Estimates for ideal, clean interfaces

Cmcm ZrGe2(021) on Pnma Cr3C2(001); ML-r²SCAN+rVV10; interfacial work of separation 3.26 J m-2
cubic LaPt2(110)/orthorhombic SrSnO3(001) interface; ML-r²SCAN+rVV10 (remark: this method failed a lab check: work of separation); interfacial work of separation 2.53 J m-2
tetragonal Ta4N5(100)/tetragonal Ba2Nb5O9(001) interface; ML-r²SCAN+rVV10; interfacial work of separation 1.88 J m-2
orthorhombic BaZnOS(011)/trigonal Ac2O3(0001) interface; ML-r²SCAN+rVV10; interfacial work of separation 0.85 J m-2
Pt3Sn(111)/ε-TaN-structured TaN(10−11) interface; ML-r²SCAN+rVV10 (remark: this method has passed no lab check, and failed one on pairs that react); interfacial work of separation 3.05 J m-2
cubic Nb3Sn(100)/hexagonal Tb(10-10) interface; ML-r²SCAN+rVV10; interfacial work of separation 2.91 J m-2
fcc Cu(110)/rhombohedral NaScO2(10-14) interface; ML-r²SCAN+rVV10 (remark: this method failed a lab check: work of separation); interfacial work of separation 0.81 J m-2
hexagonal V2AlC(10-10)/tetragonal CdGeAs2(110) interface; ML-r²SCAN+rVV10 (remark: this method failed a lab check: work of separation); interfacial work of separation 1.3 J m-2
hexagonal HfB2(10-11)/orthorhombic BaI2(101) interface; ML-r²SCAN+rVV10 (remark: this method failed a lab check: work of separation); interfacial work of separation 0.65 J m-2
tetragonal Zr9S2(101)/trigonal SiO2(10-10) interface; ML-r²SCAN+rVV10 (remark: this method failed a lab check: work of separation); interfacial work of separation 3.26 J m-2
cubic ZnGa2O4(100)/matlockite-type BaHCl(001) interface; ML-r²SCAN+rVV10; interfacial work of separation 1.01 J m-2
Cmcm SrSn(001) on I-42d CuGaS2(101); ML-r²SCAN+rVV10 (remark: this method failed a lab check: work of separation); interfacial work of separation 1.44 J m-2
Pm-3n Nb3Au(110) on Ia-3 Ho2O3(110); ML-r²SCAN+rVV10 (remark: this method failed a lab check: work of separation); interfacial work of separation 2.57 J m-2
tetragonal Nb3B2(100)/hexagonal InGaO3(10-10) interface; ML-r²SCAN+rVV10 (remark: this method failed a lab check: work of separation); interfacial work of separation 2.83 J m-2
P63/mmc MoSe2(0001) on Pmn21 Cu3PSe4(010); ML-r²SCAN+rVV10; interfacial work of separation 0.26 J m-2
MgCu2-type ScNi2(100)/hexagonal TiB2(0001) interface; ML-r²SCAN+rVV10; interfacial work of separation 4.85 J m-2
monoclinic TaSb2(001)/cubic HoTl(111) interface; ML-r²SCAN+rVV10; interfacial work of separation 2.48 J m-2
Pd(111)/YTaO4(−111) interface; ML-r²SCAN+rVV10 (remark: this method failed a lab check: a work of adhesion's change between two substrates); interfacial work of separation 1.12 J m-2
tetragonal CoSn2(100)/orthorhombic Cr3C2(101) interface; ML-r²SCAN+rVV10; interfacial work of separation 2.53 J m-2
Pm-3m BaNbO3(110) on P4/mcc NbTe4(100); ML-r²SCAN+rVV10; interfacial work of separation 0.95 J m-2
Ta(110)/NiSi(210) interface; ML-r²SCAN+rVV10 (remark: this method has passed no lab check, and failed one on pairs that react); interfacial work of separation 4.24 J m-2
R-3m RbNdS2(0001) on C2221 Y3TaO7(110); ML-r²SCAN+rVV10; interfacial work of separation 0.33 J m-2
hexagonal Nb4AlC3(0001)/orthorhombic CaSnO3(100) interface; ML-r²SCAN+rVV10 (remark: this method failed a lab check: work of separation); interfacial work of separation 3.38 J m-2
P4/nmm LaOCl(001) on I4/mmm Ba2ZnN2(001); ML-r²SCAN+rVV10; interfacial work of separation 0.46 J m-2
orthorhombic PtGe(001)/orthorhombic perovskite BaTiO3(100) interface; ML-r²SCAN+rVV10 (remark: this method failed a lab check: work of separation); interfacial work of separation 1.25 J m-2
cubic Ir(111)/orthorhombic Si2N2O(010) interface; ML-r²SCAN+rVV10 (remark: this method failed a lab check: work of separation); interfacial work of separation 2.4 J m-2
cubic TbHg(110)/orthorhombic antiperovskite Ba3GeO(010) interface; ML-r²SCAN+rVV10 (remark: this method failed a lab check: work of separation); interfacial work of separation 1.15 J m-2
orthorhombic CrB(010)/body-centered cubic Mo(110) interface; ML-r²SCAN+rVV10; interfacial work of separation 5.4 J m-2
body-centered cubic Li(100)/cubic In2O3(110) interface; ML-r²SCAN+rVV10 (remark: this method failed a lab check: work of separation); interfacial work of separation 2.62 J m-2
fcc Cu(100)/monoclinic PbTi3O7(001) interface; ML-r²SCAN+rVV10 (remark: this method failed a lab check: work of separation); interfacial work of separation 1.12 J m-2
cubic PbS(100)/rock-salt NiO(100) interface; ML-r²SCAN+rVV10; interfacial work of separation 0.78 J m-2
R-3m RbLaS2(10-14) on F-43m NbFeSb(110); ML-r²SCAN+rVV10; interfacial work of separation 1 J m-2